ML-DFT-r2SCAN gives Zn8B12TeO26 (P-43m) a mean electron mass of 0.71 electron masses. ML-DFT-r2SCAN gives a Zr3Be/a-Al2O3 gate stack (remark: a learned potential made the glass) a unrelaxed work of separation of 3.59 J/m². ML-r2SCAN+rVV10 predicts that Fr2GdAgCl6 (Fm-3m) has a mean electron mass of 10.1 electron masses. ML-r2SCAN+rVV10 with HSE06 band edges predicts that ZnO(10-10) contacted by HfTe2(0001) (remark: this method failed a lab check) has an electron barrier of 0.81 eV. ML-DFT-r2SCAN gives a dilute Ba solute in Al (P6/mmm) a heat of solution from its element of 2.59 eV. ML-DFT-r2SCAN predicts that N-doped Pd at 450 K has a free energy of segregation to grain boundaries of -0.41 eV. ML-DFT-HSE06 predicts that Mg8Bi (I4/mmm) has a predicted band gap of 0.00 eV. ML-DFT-HSE06 predicts that AcAg6Bi2 (P4/mmm) has a predicted band gap of 0.00 eV. ML-DFT-r2SCAN gives the (010) BiNO3 surface (Cmc21) a surface energy of 0.20 J/m². ML-DFT-r2SCAN predicts that the β-Ga2O3(100)/ScCo interface has an interface energy of -3.31 J/m². ML-DFT-r2SCAN gives the (01-12) Rh2AuSn4 surface (R-3m) a surface energy of 0.93 J/m². ML-r2SCAN+rVV10 gives NaInSe2 (Fddd) a bulk modulus of 36.6 GPa.